# Estimates from a network trained on simulations for real and hypothetical materials

Ac2 H1 In1 S5 (Cmc21), substitutional Zr on the H site; ML-r²SCAN with HSE06 band edges (remark: further charges may be stable); (+1/0) donor level above the valence band 2.20 eV
Ag7 Se3 Te1 (Cm); ML-DFT-r2SCAN; predicted Eg 0.00 eV